Machine-learning estimates, not calculations

| crystal | symmetry | case | functional | result |
|---|---|---|---|---|
| bixbyite In2O3 | Ia-3 | arsenic at an indium site next to hafnium replacing an indium atom | surrogate HSE06 | binding energy associated with As_In(+2) + Hf_In(+1) → As_In–Hf_In(+3) -0.46 eV |
| baddeleyite (ZrO2) | - | complex of Cu replacing a Zr atom and an extra, interstitial Na atom | ML-estimated HSE06 | binding energy (attraction positive) for Cu_Zr(+1) + Na_i(+1) → Cu_Zr–Na_i(+2) 0.47 eV |
| silicon | - | interstitial Co next to interstitial K | ML-estimated HSE06 | charge-conserving binding energy for Co_i(0) + K_i(+1) → Co_i–K_i(+1) 0.12 eV |
| beta-Si3N4 | - | one Te atom in place of a host N atom with one Hf atom in place of a host Si atom as its nearest neighbour | surrogate HSE06 | reaction energy gain for Hf_Si(0) + Te_N(+1) → Hf_Si–Te_N(+1) 0.3 eV |
| wurtzite GaN | - | Cu_Ga-In_Ga complex | estimated HSE06 | binding energy (positive if they attract) (Cu_Ga(-1) + In_Ga(0) → Cu_Ga–In_Ga(-1)) 0.03 eV |
| 4H-SiC | - | Li_i interstitial beside a missing C atom | estimated HSE06 | binding energy (positive if they attract) (between neutral defects) 2.78 eV |
| α-quartz SiO2 | - | nearest-neighbor pair of B on the Si site and As at a Si site | ML-HSE06 | binding energy of the neutral pair 3.99 eV |
| α-Al2O3 | - | one In atom in place of a host Al atom directly beside In occupying one Al site | estimated HSE06 | charge-conserving binding energy for In_Al(0) + In_Al(+1) → In_Al–In_Al(+1) 0.12 eV |
| cubic Sc2O3 | Ia-3 | nearest-neighbour configuration of interstitial N and an extra Co atom between lattice sites | ML-estimated HSE06 | association energy for Co_i(0) + N_i(-3) → Co_i–N_i(-3) 0.71 eV |
| zinc-blende InP | - | nearest-neighbor pair of a Sn_In substitution and Hf substituting for In | estimated HSE06 | binding energy of the +2 complex -0.29 eV |
| wurtzite AlN | - | As at a site normally held by N paired with Li substituting for Al at nearest-neighbour distance | estimated HSE06 | complex binding energy with E_F at the valence band's top 5.48 eV |
| β-Ga2O3 | C2/m | nearest-neighbor pair of a vacant Ga site and a vacancy on the Ga site | surrogate HSE06 | stabilization energy of the pair in v_Ga(+1) + v_Ga(+1) → v_Ga–v_Ga(+2) 0.78 eV |